These calculated values have been blurred a little, so none is exact.

Approximate PBE0 puts the binding energy Eb (positive if bound) for (Al_Hf–Nb_Hf)[0] formed from Al_Hf[−] + Nb_Hf[+] for Al on Hf's site next to Nb on Hf's site in monoclinic HfO2 (P21/c) at about 0.32 eV.
The binding energy Eb (positive if bound) for neutral defects for N_O-Ti_Hf in polar orthorhombic HfO₂ (Pca2₁), according to approximate HSE06 hybrid DFT, is 0.49 eV.
For Sr_Hf-Zr_Hf in baddeleyite-type HfO₂, the (0/−) CTL above the VBM expected from approximate HSE06 hybrid DFT is about 0.63 eV.
[approximate r2SCAN meta-GGA] The shift of the VBO and CBO (AlAs − GaAs) for substitutional Sc on the Al or Ga site at the AlAs/GaAs(001) heterointerface (1.56 × 10¹⁴ atoms per square centimeter) is about 0.0 eV.
The Em (3D, upper bound) obtained with approximate r2SCAN meta-GGA for Br diffusing interstitially in anatase TiO₂ (-1 charge state) is about 0.99 eV.
In the case of AlB₂(10-12) on top of MgGeAs₂(101) (remark: this method failed a lab check: work of separation), the work of interfacial separation from approximate r2SCAN+rVV10 is about 1.66 J/m2.
The predicted metastable (3−/4−) CTL above the VBM for Ca_La-V_La in rhombohedral LaAlO₃ (remark: Ca_La–v_La(-4) may not be converged), using approximate HSE06 hybrid DFT, is about 0.73 eV.
The approximate r2SCAN+rVV10 with HSE06 band edges result for the conduction-band edge of BiTeI above that of HfNCl of BiTeI on HfNCl is about -0.9 eV.
The short answer is that the approximate r2SCAN+rVV10 with HSE06 band edges valence-band edge of WSSe above that of BiOCl for the BiOCl/WSSe vdW heterojunction (remark: this method failed a lab check: barrier for holes) is about 3.34 eV.
With exchange and correlation described by approximate HSE06 hybrid DFT, the dopant energy at the interface relative to that in bulk Al₀.₂₅Ga₀.₇₅As for the Al₀.₂₅Ga₀.₇₅As/GaAs(001) heterojunction with an interfacial Te_As defect (1.56 × 10¹⁴ atoms per square centimeter) is about 0.00 eV.
The approximate HSE06 hybrid DFT value of the metastable (2−/3−) CTL above the VBM for Sr on Hf's site next to Ta on Hf's site in HfO2 (Pca21) is 5.5 eV.
Within approximate HSE06 hybrid DFT, the migration energy (Em) for three-dimensional transport for Sn migration by the vacancy mechanism in ZnTe (F-43m, zinc-blende, on Zn's site, paired with a vacancy of Zn, charge 0) comes to about 1.7 eV.
The predicted binding energy Eb (positive if bound) for neutral defects for Al_La-F_O in hexagonal La₂O₃ (remark: a level of F_O(0) may be missing), using approximate HSE06 hybrid DFT, is 0.87 eV.
